Calculated results with some random noise added

Crystal & Symmetry & System & Functional & Remark & Result \\
\hline
alpha-quartz GeO2 & P3121 & N on O's site next to a vacancy of O & approximate HSE06 & N_O–v_O(0) has rearranged away from the named sites & neutral-state association energy 1.57 eV \\
α-quartz SiO2 & - & P on the Si sublattice directly beside interstitial H & approximate HSE06 & - & binding energy (positive if they attract) (between neutral defects) 3.9 eV \\